Rb4Ni9Te6Se in Pmm2 / ML-r2SCAN+rVV10 / ΔEf: -0.4 eV/atom
Np3Zn4Sn2F24 in Pmma / ML-r2SCAN+rVV10 / me*: 25 m₀
Ag3AsSe2 in Cmc2_1, (100)-oriented surface / ML-DFT (r2SCAN) / WF: 5.3 eV
TiNbMo2N2 in P4mm / ML-DFT (r2SCAN) / predicted E_gap: 0.0 eV
K2Sn2S5 in C2/c / ML-r2SCAN+rVV10 (remark: without LO-TO splitting) / ω_max(Γ): 366 cm-1
copper monotelluride/germanium(110) / ML-r2SCAN with HSE06 band edges (remark: this method failed a lab check) / electron Schottky barrier: 0.5 eV
CaCu2FeS4 in Ama2, (111)-oriented surface / ML-r2SCAN+rVV10 / IP: 5.2 eV
Ag2PdTcF8 in P-1 / ML-DFT (r2SCAN) / hole effective mass: 7 m₀
Sc6NbAl3 in P2_1/m / ML-DFT (r2SCAN) / ΔEf: -0.3 eV/atom
CsSb2PS6 in Pnma / ML-r2SCAN+rVV10 / me*: 1.0 m₀
Ga2GeTe in I-42d, (110) surface / ML-RPBE / O adsorption energy (RPBE): 0.4 eV
Ta2B2P in P-6m2 / ML-DFT (r2SCAN) / plasma frequency: 5.1 eV